Estimated by a model fitted to DFT

crystal	case	theory	result
B4 ZnO	Ga_Zn-P_Zn complex	ML-estimated HSE06	pair binding energy at total charge +2 -0.39 eV
c-Si	interstitial Ni next to substitutional Au on the Si site	ML-HSE06	binding energy (positive if they attract) (Au_Si(0) + Ni_i(0) → Au_Si–Ni_i(0)) 0.64 eV